Surrogate-model predictions

Calculations on one Be atom in an interstitial position with one In atom in place of a host Hf atom as its nearest neighbour in m-HfO2 with surrogate HSE06 (remark: shallow levels aren't counted) yield a ε(+1/-1) − E_V of 4.62 eV. Calculations on the first-neighbour pair formed by a single La atom replacing Si and Ti substituting for Si in beta-Si3N4 (space group P63/m) with surrogate HSE06 (remark: shallow levels aren't counted) yield a -2/-3 level relative to the VBM of 5.72 eV. With ML-predicted HSE06, we obtain for Ca on the Ga site paired with a V_In vacancy in In0.5Ga0.5As, with In and Ga in alternate (001) planes (the real alloy is mostly random) (remark: shallow levels aren't counted) a transition level for 0/-1 relative to the VBM of 0.36 eV. With estimated HSE06, we obtain for substitutional Be on the Al site adjacent to the Cu_i defect in α-Al2O3 (remark: shallow levels aren't counted) a ε(0/-2) above the valence band maximum of 7.64 eV. Calculations on a single H interstitial immediately neighbouring the As_Si substitutional defect in 3C-SiC with surrogate HSE06 (remark: shallow levels aren't counted) yield a (+2/0) level measured from the valence band maximum of 1.32 eV. Calculations on the 1NN complex of a single Zr atom replacing W with substitutional Hf on the W site in bulk 2H-WSe2 with estimated HSE06 (remark: shallow levels aren't counted) yield a -2/-3 charge-state transition energy above the VBM of 1.15 eV. With ML-estimated HSE06, we obtain for the nearest-neighbour configuration of N substituting for O and one La atom in place of a host Y atom in C-type Y2O3 (remark: shallow levels aren't counted) a +4/+2 charge-state transition energy above the VBM of 1.24 eV. With surrogate HSE06, we obtain for substitutional La on the Zr site and Ga at a site normally held by Zr on neighbouring sites in HfZrO4 (space group Pc) (an ordered alloy) (remark: shallow levels aren't counted) a location of ε(-2/-4) above the valence band edge of 5.51 eV. With estimated HSE06, we obtain for substitutional N on the O site directly beside the Fe-on-Zr substitution in monoclinic ZrO2 (remark: shallow levels aren't counted) a E(+4/+3) − E_VBM of 0.89 eV. Calculations on a complex of F on the O site and a Ni atom at an interstitial site in β-Ga2O3 with estimated HSE06 (remark: shallow levels aren't counted) yield a position of the +3/+2 level above the VBM of 2.03 eV. With surrogate HSE06, we obtain for Mn on Al's site next to Sc on Al's site in wurtzite AlN (remark: shallow levels aren't counted) a +2/+1 level relative to the VBM of 0.65 eV. With estimated hybrid DFT (HSE06), we obtain for a pair made of arsenic at a substitutional site and a vanadium interstitial defect in Si-I (remark: shallow levels aren't counted) a (+1/0) level relative to the valence band maximum of 0.82 eV. Calculations on Na on Ti's site next to P on O's site in rutile TiO2 (space group P42/mnm) with estimated HSE06 (remark: shallow levels aren't counted) yield a +4/+2 level relative to the VBM of 1.57 eV. Calculations on a nearest-neighbor pair of a beryllium atom at an interstitial site and silicon on the oxygen site in hafnon, HfSiO4 with estimated HSE06 (remark: shallow levels aren't counted) yield a +8/+6 thermodynamic level (from VBM) of 1.47 eV.